formula & theory & remark & work of separation per unit area [J/m^2] \\
\hline
Pnma IrSi(011) on Fm-3m Cu(110) & ML-r2SCAN+rVV10 & this method failed a lab check & 3.14 \\
CaBe$_2$N$_2$ (0001) (P$\bar{3}$m1) on CuGaSe$_2$ (103) & ML-r2SCAN+rVV10 & this method failed a lab check & 0.68 \\
R-3m TlBiTe2(11-20) on P4/nmm WO3(001) & ML-r2SCAN+rVV10 & this method failed a lab check & 0.43 \\
I-4 ZnGa2Te4(100) on Pm-3m KMgF3(100) & ML-r2SCAN+rVV10 & this method failed a lab check & 0.18 \\
Cs (111) on tetragonal PbTiO$_3$ (210) & ML-r2SCAN+rVV10 & this method failed a lab check & 1.06 \\
Si$_2$N$_2$O (110) on BaS (100) & ML-r2SCAN+rVV10 & this method failed a lab check & 1.21 \\
Fm-3m Pt(110) on P-6m2 InSe(0001), fit 2 & ML-r2SCAN+rVV10 & this method failed a lab check & 1.17 \\
TbMg (100) on WN (0001), coincidence cell 2 & ML-r2SCAN+rVV10 & this method failed a lab check & 5.02 \\
ZrW$_2$ (110) on WSi$_2$ (001) & ML-r2SCAN+rVV10 & this method failed a lab check & 5.26 \\
AuSn (10$\bar{1}$0) on Po (110) & ML-r2SCAN+rVV10 & this method failed a lab check & 0.93 \\
RbLuS2(10-14)/BaSnF6(10-10) junction & ML-r2SCAN+rVV10 & this method failed a lab check & 0.63 \\
AgCl (100) on IrF$_3$ (01$\bar{1}$2) & ML-r2SCAN+rVV10 & this method failed a lab check & 1.00 \\
BaAl$_2$Te$_4$ (100) on ZrSe$_2$ (0001) & ML-r2SCAN+rVV10 & this method failed a lab check & 0.19 \\
ScAs (100) on CuInO$_2$ (01$\bar{1}$2) & ML-r2SCAN+rVV10 & this method failed a lab check & 1.12 \\
Ti$_2$GaN (0001) on BaTe (100) & ML-r2SCAN+rVV10 & this method failed a lab check & 1.41 \\
MgCl$_2$ (0001) on ZnFe$_2$O$_4$ (110) & ML-r2SCAN+rVV10 & this method failed a lab check & 0.20 \\
P63mc ZnO(0001)A on R-3m Sb2Te3(0001) & ML-r2SCAN+rVV10 & this method failed a lab check & 0.77 \\
ZnO (10$\bar{1}$0) on CaSO$_4$ (001), coincidence cell 2 & ML-r2SCAN+rVV10 & this method failed a lab check & 0.62 \\
SrBi$_2$O$_4$ (100) on VFeSb (110) & ML-r2SCAN+rVV10 & this method failed a lab check & 0.98 \\
PtGe$_2$ (010) on YOF (0001) & ML-r2SCAN+rVV10 & this method failed a lab check & 0.36 \\
Ca$_3$AsN (100) on TiSi (210) & ML-r2SCAN+rVV10 & this method failed a lab check & 1.28 \\
Bi$_2$Se$_3$O$_{10}$ (11$\bar{1}$) on SiC (110) (F$\bar{4}$3m) & ML-r2SCAN+rVV10 & this method failed a lab check & 1.77 \\
BaMoO$_4$ (001) on InGaAs$_2$ (001) [zincblende (100)] & ML-r2SCAN+rVV10 & this method failed a lab check & 0.65 \\
Cs$_2$S (001) on MgGeP$_2$ (001) & ML-r2SCAN+rVV10 & this method failed a lab check & 0.78 \\